Output of a DFT surrogate

According to ML-r2SCAN, a (001) slab of potassium diiodoargentate [No. 63] has an ionization potential of 5.76 eV.
According to ML-r2SCAN, a (11-1) slab of Ba(OCN)$_{2}$ [No. 15] has an ionization potential of 6.08 eV.
At the ML-r2SCAN level, a (010) slab of TaBiS$_{4}$ [No. 51] shows an ionization potential of 5.83 eV.
At the ML-r2SCAN level, a (11-20) slab of CdAlPS [No. 160] shows an ionization potential of 6.07 eV.
At the ML-r2SCAN level, a (112) slab of Ac$_{3}$LaMn$_{2}$O$_{8}$ [No. 123] shows an ionization potential of 3.48 eV.
According to ML-r2SCAN+U+rVV10, a (01-12) slab of magnesium hexafluorotitanate [No. 148] has an ionization potential of 10.27 eV.
According to ML-r2SCAN, a (105) slab of rubidium metavanadate [No. 99] has an ionization potential of 5.82 eV.
According to ML-r2SCAN+rVV10, a (100) slab of Ag$_{2}$VO$_{3}$F [No. 14] has an ionization potential of 6.36 eV.
According to ML-r2SCAN+rVV10, the (110) surface of Ca2NiN2 [I4/mmm] has an ionization potential of 3.92 eV.
At the ML-r2SCAN level, a (010) slab of LuScTa$_{2}$O$_{8}$ [No. 2] shows an ionization potential of 7.62 eV.
At the ML-r2SCAN level, a (110) slab of InAs$_{3}$N$_{6}$ [No. 122] shows an ionization potential of 6.13 eV.
According to ML-r2SCAN+U, the (001) surface of NbSbO5 [Cc] has an ionization potential of 7.81 eV.